We used a machine-learned model to estimate what the named method would give for every value below; these are not calculations or measurements. Some random noise has been added.

Evaluating the relaxed work of separation for the TiAl(101)/fluorite-type NiSi2(111) interface with 9.0 B atoms per square nanometre (remark: this method has passed no lab check, and failed one on pairs that react) with ML-estimated r2SCAN+rVV10 gives 2.60 J/m2.
As for Mg(0001) deposited over Si at 7.7 atoms per nm² on LiF(110) (rock salt structure) (remark: not checked against measurements), the relaxed separation work with ML-estimated r2SCAN comes out at about 0.8 J/m2.
We report the ML-estimated r2SCAN relaxed film-substrate work of separation for Cr(110) bonded to TaC(110) (rock salt structure) with 4.8e14 atoms/cm² of C in between (remark: not checked against measurements) as about 4.4 J/m².
With the ML-estimated r2SCAN functional, the interfacial work of separation for an overlayer of CuZn(110) on A-type sesquioxide-type La2O3(0001) with H at an areal density of 8.6 nm^-2 at the buried interface (remark: not checked against measurements) works out to 0.4 J/m².
The ML-estimated r2SCAN+rVV10 work of separation after relaxation for the interface between Nb(110) and Zr-ended CaZrO3(010) (orthorhombic perovskite structure) containing F at 0.81 monolayer coverage (remark: this method failed a lab check: a work of adhesion's change between two substrates) is 1.3 J/m².
Evaluating the relaxed film-substrate work of separation for the Pd(111)/HfO2(210) (polar orthorhombic hafnia structure) interface with 14.0 atoms of Ti per square nanometre (remark: this method failed a lab check: a work of adhesion's change between two substrates) with ML-estimated r2SCAN+rVV10 gives 3.3 J/m2.
Estimated relaxed work of separation for Rh(001) in contact with monazite-type LaPO4(010) across an interface containing N at a dose of 3.5e14 cm^-2 (remark: this method failed a lab check: a work of adhesion's change between two substrates) (ML-estimated r2SCAN+rVV10): about 0.68 J/m².
Applied to the interface between Pd(111) and MoO2(100) (tugarinovite structure) containing an amount of N equivalent to 1/3 ML (remark: this method has passed no lab check, and failed one on pairs that react), ML-estimated r2SCAN+rVV10 gives the work of adhesion (energy per area to part the interface into relaxed surfaces, leaving the impurity where the energy is lower) as 1.5 J/m².
Property: relaxed separation work (lower of the values for leaving the impurity on the film or on the substrate); system: the Al(001)/TiSi2(111) (C54 structure) interface with Si at a coverage of 0.56 ML (remark: not checked against measurements); ML-estimated r2SCAN value: 1.4 J/m2.
Checked the ML-estimated r2SCAN+rVV10 work of separation (relaxed separated slabs minus the joined interface, per unit area, with the impurity on its preferred side) for the Re(0001)/Hf-ended SrHfO3(010) (orthorhombic perovskite structure) interface after the addition of C at 0.60 monolayer coverage (remark: this method failed a lab check: a work of adhesion's change between two substrates) and got about 1.4 J/m2.
The ML-estimated r2SCAN number for the work of separation (relaxed separated slabs minus the joined interface, per unit area, with the impurity on its preferred side) of a film of Rh(111) on MnP-type PtSi(011) with B at an areal density of 1.9 nm^-2 at the interface (remark: not checked against measurements) is 3.15 J/m².
In the ML-estimated r2SCAN+rVV10 description of LaAlO3(10-14) (rhombohedral perovskite structure) covered first with Al impurities at 6.6e14 cm⁻² and then with Ru(0001) (remark: this method failed a lab check: a work of adhesion's change between two substrates), the relaxed work of separation is 1.77 J/m2.
With ML-estimated r2SCAN+rVV10, the work of separation (relaxed separated slabs minus the joined interface, per unit area, with the impurity on its preferred side) for Cu(111) on baddeleyite-type HfO2(111) with 12.3 atoms of Mn per square nanometre where the two meet (remark: this method failed a lab check: a work of adhesion's change between two substrates) is 2.02 J/m2.
The relaxed work of adhesion obtained with ML-estimated r2SCAN+rVV10 for Pb(001) on RhSi(110) (FeSi structure) with 7.0e14 atoms/cm² of Cl between them (remark: this method has passed no lab check, and failed one on pairs that react) is about 0.5 J/m2.
ML-estimated r2SCAN | rhenium diboride-type ReB2(10-10) coated with Ir(111), with 5.8 atoms of Cl per square nanometre at the boundary (remark: not checked against measurements) | work of separation | 0.0 J/m²
Entry for the TiN(001)/tungsten carbide-type TaN(10-10) stack with 9.5 atoms/nm² of B between the layers (remark: this method has passed no lab check, and failed one on pairs that react): ML-estimated r2SCAN+rVV10 relaxed work of separation (impurity left on the energetically preferred surface) = 2.4 J/m².
System: the interface between Cu(111) and B-ended ZrB2(0001) (aluminium diboride structure) containing O at an areal density of 3.3 nm^-2 (remark: not checked against measurements); functional: ML-estimated r2SCAN; relaxed interfacial work of separation: 2.28 J/m2.
